crystal & symmetry & method & predicted band gap [eV] \\
\hline
Ti2BeFe3H3 & Fm-3m & ML-HSE06 & 0.00 \\
BiAsS3 & Pnma & ML-HSE06+D3 & 1.32 \\
monoclinic BaCs₂LiGe₂Si₂ & No. 4 & ML-HSE06 & 1.08 \\
trigonal ZrNb₂SeBr₃F₄ & No. 156 & ML-DD-r2SCANH with spin-orbit coupling & 2.01 \\
cubic BaMn₂Se₄ & No. 227 & ML-HSE06 & 0.00 \\
tetragonal Ir₃PTe₄ & No. 121 & ML-HSE06 & 0.00 \\
monoclinic Ba₆Pu₇TaO₂₄ & No. 10 & ML-GW (G₀W₀@HSE06) & 2.27 \\
Sr2Al(OH)6Br·2H2O & P-1 & ML-HSE06 & 6.10 \\
tetragonal GaAlTe₂ & No. 122 & ML-HSE06+D3 & 1.67 \\
cubic Cs₂AgLaBr₆ & No. 225 & ML-HSE06 & 4.73 \\
orthorhombic KCa₁₁Ge₆AsO₂₇ & No. 36 & ML-HSE06 & 4.47 \\
cubic Zn₃Al₂Sn₃As₈ & No. 217 & ML-HSE06 & 1.07 \\
monoclinic Rb₂NaUSe₄ & No. 10 & ML-HSE06 & 1.78 \\
triclinic C₄H₂F₂Br₂O₃ & No. 2 & ML-HSE06 & 5.27 \\
monoclinic NaAl₅O₈ & No. 8 & ML-HSE06 & 6.34 \\
orthorhombic CsCu₂TaSe₄ & No. 40 & ML-DD-r2SCANH with spin-orbit coupling & 3.07 \\
monoclinic Sr₅Al₂B₃H₅O₁₅ & No. 14 & ML-GW (G₀W₀@r2SCAN) & 7.47 \\
monoclinic Be₂TeSe & No. 6 & ML-HSE06 & 2.80 \\
monoclinic Mg₃N₂ & No. 12 & ML-HSE06 & 2.50 \\
monoclinic Na₂Ac₆Cd₄GeO₁₆ & No. 13 & ML-HSE06 & 2.95 \\
hexagonal RuTa₃S₆ & No. 182 & ML-HSE06 & 0.00 \\
triclinic Mg₃Mn₂Cu₄Ge₃As₁₂ & No. 2 & ML-G0W0 with spin-orbit coupling & 0.43 \\
tetragonal MgZn₄O₅ & No. 82 & ML-HSE06 & 2.95 \\
rhombohedral Mg₄Ga₅Al₃O₁₆ & No. 160 & ML-HSE06 & 5.04 \\